orthorhombic ordered Hg0.5Zn0.5Te in Pna21, No. 33, Te_Zn by ML-HSE06 hybrid DFT (remark: further charges may be stable) -> (+/0) thermodynamic transition level above the valence band edge 0.3 eV
YNbO4 in C2/c, Nb on Y's site by ML-r²SCAN with HSE06 band edges (remark: further charges may be stable) -> (+/0) thermodynamic transition level above the valence band edge 4.1 eV
rhombohedral AuOF in R-3, No. 148, S_F by ML-DD-RSH-CAM (remark: further charges may be stable) -> (+/0) thermodynamic transition level above the valence band edge 2.1 eV
monoclinic magnesium zinc beryllium oxide MgZnBeO3 in P21, No. 4, Zn_i by ML-HSE06 hybrid DFT (remark: further charges may be stable) -> (+/0) thermodynamic transition level above the valence band edge 4.1 eV